Surrogate-model predictions

Q: What does ML-predicted r2SCAN+rVV10 give for the Ru(0001)/LaSe(100) interface?
A: The work of separation is 2.26 J/m².

Q: What does ML-predicted r2SCAN+rVV10 give for the Ti$_{2}$AlC(0001)/Tm(10-11) interface?
A: The work of separation is 3.05 J/m².

Task: estimate the ML-predicted r2SCAN+rVV10 result for the Os(10-11)/PbO(100) interface (remark: this method failed a lab check: work of separation).
Answer: work of separation 1.06 J/m²

Q: What does ML-predicted r2SCAN+rVV10 give for the RbTbS$_{2}$(10-11)/SnO$_{2}$(100) interface?
A: The work of separation is 0.53 J/m².

Task: estimate the ML-predicted r2SCAN+rVV10 result for the ThO$_{2}$(111)/RbErS$_{2}$(0001) interface.
Answer: work of separation 0.19 J/m²

Q: What does ML-predicted r2SCAN+rVV10 give for the Ni$_{3}$Sn$_{4}$(001)/Rb$_{2}$S$_{3}$(110) interface (remark: this method failed a lab check: work of separation)?
A: The work of separation is 0.6 J/m².

Task: estimate the ML-predicted r2SCAN+rVV10 result for the SnNb$_{2}$O$_{6}$(001)/SiC$_{2}$N$_{4}$(111) interface.
Answer: work of separation 1.19 J/m²

Task: estimate the ML-predicted r2SCAN+rVV10 result for the SrHg(111)/Pd$_{2}$Si(0001) interface.
Answer: work of separation 1.96 J/m²